BaCa4Ag2N4 (P4/ncc) by ML-r2SCAN meta-GGA → hole mass 3.3 m_e
half-Heusler LiAlGe(110) on top of cubic yttrium dititanate (110) by ML-r²SCAN+rVV10 (remark: this method failed a lab check) → work of separation 0.89 J/m²